Within ML-r2SCAN+U on a learned potential's paths, vacancy-mediated O self-diffusion in CuHg(SeO3)2 [P2_1/c] (ion charge: -2, path: the easiest) is found to have a migration barrier of 0.7 eV.
Vacancy-mediated Sr self-diffusion in strontium orthotitanate [P2_1/c] (ion charge: 2, path: the easiest) was studied in ML-r2SCAN on a learned potential's paths, where its migration barrier equals 1.7 eV.
Within ML-r2SCAN on a learned potential's paths, vacancy-mediated Zn self-diffusion in ZnIn2OsO6 [R3] (ion charge: 2, path: the easiest) is found to have a migration barrier of 1.8 eV.
Vacancy-mediated O self-diffusion in YSbO4 [P-4m2] (ion charge: -2, path: the easiest) was studied in ML-r2SCAN on a learned potential's paths, where its migration barrier equals 0.6 eV.
Within ML-r2SCAN on a learned potential's paths, O(i) diffusion in gadolinia [R-3] (ion charge: -2, path: the easiest) is found to have a migration barrier of 1.2 eV.
Within ML-r2SCAN on a learned potential's paths, Cl(i) diffusion in KBaCl3 [Pm-3m] (ion charge: -1, path: the easiest) is found to have a migration barrier of 0.3 eV.
Within ML-r2SCAN on a learned potential's paths, Al migration by the vacancy mechanism in AlN [F-43m] (charge: 3, path: the easiest) is found to have a migration barrier of 2.3 eV.
Vacancy-mediated Ba self-diffusion in Ba3La(CN2)2F5 [Cm] (ion charge: 2, path: the easiest) was studied in ML-r2SCAN on a learned potential's paths, where its migration barrier equals 1.0 eV.
N(i) diffusion in C19H18FNO [P2_1] (ion charge: 1, path: the easiest) was studied in ML-HSE06 on a learned potential's paths, where its migration barrier equals 0.7 eV.
In migration by the vacancy mechanism in Ba2SrIn2O6 [I4/mmm] (charge: 2, path: the easiest) was studied in ML-r2SCAN on a learned potential's paths, where its migration barrier equals 1.6 eV.
Within ML-HSE06 on a learned potential's paths, vacancy-mediated Hg self-diffusion in Tb4Hg3PbSe6S4 [P6_3/mmc] (ion charge: 1, path: the easiest) is found to have a migration barrier of 0.9 eV.
Vacancy-mediated Cu self-diffusion in BaSr7Cu16Se16 [I-42d] (ion charge: 1, path: the easiest) was studied in ML-HSE06 on a learned potential's paths, where its migration barrier equals 0.5 eV.
Rh(i) diffusion in Rh3Sn [Cmcm] (path: the easiest) was studied in ML-r2SCAN on a learned potential's paths, where its migration barrier equals 0.6 eV.
Within ML-r2SCAN on a learned potential's paths, O migration by the vacancy mechanism in Ba2Sb5O9 [P4/mmm] (path: the easiest) is found to have a migration barrier of 0.6 eV.
Within ML-r2SCAN on a learned potential's paths, Ta migration by the interstitial mechanism in Ta5W11 [Pm] (path: the easiest) is found to have a migration barrier of 0.6 eV.
Vacancy-mediated Cu self-diffusion in Cu4GeP10 [R3m] (ion charge: 1, path: the easiest) was studied in ML-HSE06 on a learned potential's paths, where its migration barrier equals 1.1 eV.